Formula  Symmetry  Theory  Predicted VBM–CBM gap [eV]
C24H36N2O6  P-1  ML-HSE06  4.07